Neural-network predictions for real and hypothetical materials.

amorphous Fe-P-Si alloy (28 at.% P and 11 at.% Si, balance Fe) / ML-r2SCAN (remark: a learned potential made the glass) / formation energy per atom (E$_{form}$) -0.14 eV atom⁻¹
Zr$_{4}$BC$_{3}$ [C2/m, No. 12], (31$\bar{1}$) slab / ML-r2SCAN / work function Φ 3.65 eV
strontium calcium gold arsenide SrCaAu$_{2}$As$_{2}$ [P$\bar{3}$m1, No. 164] / ML-r2SCAN+rVV10 / rigidity modulus 36.8 GPa
BaZr0.25Ge0.75O3/Ba0.5Sr0.5TiO3 on SrTiO3(001) / an ML model of a dielectric-dependent hybrid + spin-orbit coupling (remark: this method failed a lab check) / conduction band discontinuity ΔE$_{c}$ (positive if higher in the second layer) -0.39 eV